ML-HSE06 hybrid DFT predicts that Li₂FeO₂ (space group P3̄m1) has an estimated least direct gap of 3.64 eV.